Rough figures, taken from calculations and perturbed at random

Calculations on Sn occupying one Hf site paired with substitutional Sc on the Hf site at nearest-neighbour distance in monoclinic HfO2 in P21/c with approximate HSE06 yield a transition level above valence band (+2/0) of 0.45 eV.

With approximate HSE06, we obtain for a single Al atom replacing Ga directly beside N at a site normally held by O in InGaZnO4 in P2/m (an ordered alloy) a thermodynamic charge transition level (0/-1) from the valence band of 2.21 eV.

With approximate HSE06, we obtain for Al in place of one Y atom next to Ca replacing an Y atom in cubic Y2O3 (remark: the host may rearrange around Al_Y–Ca_Y(+1)) a +1/0 charge-state transition energy above the VBM of 1.21 eV.

Calculations on an extra Cu atom between lattice sites directly beside the Sn-on-Si substitution in Si-I with approximate HSE06 yield a (+1/0) level measured from the valence band maximum of 1.07 eV.

With approximate HSE06, we obtain for the Mg_Si-P_C complex in 4H-SiC a thermodynamic charge transition level (+1/0) from the valence band of -0.29 eV.

With approximate HSE06, we obtain for an interstitial O atom as a nearest neighbour of the F-on-O substitution in hexagonal La2O3 (remark: the host may rearrange around F_O–O_i(+2); the host may rearrange around F_O–O_i(+1)) a ε(+2/+1) referenced to the valence band edge of 0.69 eV.

Calculations on the Ga_Hf-La_Hf complex in Hf0.5Zr0.5O2 in hafnia's polar orthorhombic form, with Hf and Zr in alternate (001) planes with approximate HSE06 (remark: the host may rearrange around Ga_Hf–La_Hf(+1); a lower state of Ga_Hf–La_Hf(+1) may be missing; the host may rearrange around Ga_Hf–La_Hf(0)) yield a E(+1/0) − E_VBM of 0.93 eV.

Calculations on the N-on-O substitution immediately neighbouring F occupying one O site in bixbyite Sc2O3 with approximate HSE06 yield a (0/-1) level measured from the valence band maximum of 5.41 eV.

With approximate HSE06, we obtain for a carbon atom occupying a nitrogen site next to the nitrogen vacancy in h-BN in P63/mmc (remark: C_N–v_N(-1) has rearranged away from the named sites; at or just beyond a band edge in HSE06) a -1/-2 level relative to the VBM of 5.68 eV.

With approximate HSE06, we obtain for a complex of In in place of one Ga atom and interstitial H in wurtzite GaN in P63mc a (+1/-1) level measured from the valence band maximum of 2.46 eV.

Calculations on the 1NN complex of N on the O sublattice with Ge on the Al sublattice in α-Al2O3 with approximate HSE06 yield a +1/0 charge-state transition energy above the VBM of 1.82 eV.

With approximate HSE06, we obtain for a nearest-neighbor pair of an extra, interstitial F atom and a Hf_Zr substitution in baddeleyite (ZrO2) (remark: Hf_Zr–F_i can rearrange into a lower defect) a ε(0/-1) − E_V of 0.97 eV.

With approximate HSE06, we obtain for the Hf_Al-Mg_Al complex in rhombohedral LaAlO3 a +2/+1 thermodynamic level (from VBM) of 0.09 eV.

Calculations on a complex of a single Si atom replacing As and the Si-on-As substitution at nearest-neighbour separation in zinc-blende GaAs in F-43m with approximate HSE06 yield a thermodynamic 0/-1 level above the valence band of -0.16 eV.